* a-Al2O3–crystalline AlW interface: ML-r2SCAN (remark: a learned potential made the glass) unrelaxed work of separation 2.3 J/m²
* In2SiAg6GeO10 [Pna21], at 300 K: ML-r2SCAN isotopically pure lattice thermal conductivity 0.8 W/(m K)
* monoclinic C14H14AgClN4O6 [C2/c, no. 15], strontium at the hydrogen position (Sr_H): ML-HSE06 (remark: further charges may be stable) transition level above valence band (+1/0) 1.8 eV
* Ge26As7Te67 glass (at.%): an ML model of a learned potential density 5.3 g/cm³